ML-r²SCAN+rVV10 predicts that Ba2Li2ThSe5 in C2/m has a specific heat capacity at constant volume c_V (T = 298 K) of 0.259 J g⁻¹ K⁻¹.